Surrogate-model predictions for real and hypothetical materials.

Y$_{10}$Mn$_3$Al$_{12}$Zn$_8$Co$_2$Ni$_5$ [Cmmm, No. 65] by ML-DFT (r2SCAN) -> elastic shear modulus 57 GPa
hcp Tl(10$\bar{1}$0) with a trigonal CaMg$_2$As$_2$(0001) overlayer by ML-r2SCAN+rVV10 (remark: this method failed a lab check) -> interface separation energy 0.7 J/m²
amorphous Zr40Si41In19 oxide by ML-r2SCAN+rVV10 (remark: a learned potential made the glass) -> formation energy relative to the pure elements -3.0 eV per atom
thallium(I) tungstate [C2, No. 5] by ML-G0W0 with spin-orbit coupling -> estimated band-gap energy 4.7 eV
a-Al$_2$O$_3$–TeO$_2$–SiO$_2$ (28.2 mol% Al$_2$O$_3$, 42.3 mol% TeO$_2$, 29.5 mol% SiO$_2$) by ML-r2SCAN+rVV10 (remark: a learned potential made the glass) -> formation energy relative to the pure elements -2.4 eV per atom
CuCdP(110) surface [F$\bar{4}$3m, No. 216] by ML-r2SCAN+rVV10 -> surface energy 0.7 J/m²
Ca$_3$Mg$_9$As$_{16}$ [Fdd2, No. 43] by ML-r2SCAN+rVV10 (remark: without LO-TO splitting) -> ω$_{max}$(Γ) 321 cm^-1
a-Al$_2$O$_3$–GeO$_2$–B$_2$O$_3$ (35.9 mol% Al$_2$O$_3$, 47.3 mol% GeO$_2$, 16.8 mol% B$_2$O$_3$) by ML-r2SCAN+rVV10 (remark: a learned potential made the glass) -> formation energy relative to the pure elements -2.5 eV per atom
In$_4$(P$_2$O$_7$)$_3$ [C2, No. 5], point defect Li$_{\mathrm{i}}$ by ML-hybrid DFT (HSE06) (remark: further charges may be stable) -> charge-state transition level (+1/0) referenced to the VBM 5.0 eV
Ca4AgAl [P4/mmm] by ML-DFT (r2SCAN) -> intraband plasma frequency 4.0 eV
Sc2AuS [Cmcm], (101) surface by ML-r2SCAN+rVV10 -> workfunction 3.5 eV
Na2ZnSnO4 [I-42m] by ML-DFT (r2SCAN) -> effective mass of holes 3.0 m0